Formula	Symmetry	Functional	Predicted band-gap energy [eV]
Au1 F13 Fe3 Li5 O1	No. 9	ML-r²SCAN	1.00
Se8 Sn1 V4	No. 12	ML-r²SCAN	0.00
As2 Mo4 Np2 O2 S8 Ta1	No. 12	ML-r²SCAN	0.12
Cu4 Ge3	No. 139	ML-r²SCAN	0.00
Fe60 Mn9 Nb2 Ni6 W3	No. 44	ML-r²SCAN	0.00
Bi1 O12 W4	No. 139	ML-r²SCAN+U	0.00
NiCdHf	Fmmm	ML-r²SCAN	0.00
In1 La2 Ru1	No. 63	ML-r²SCAN	0.00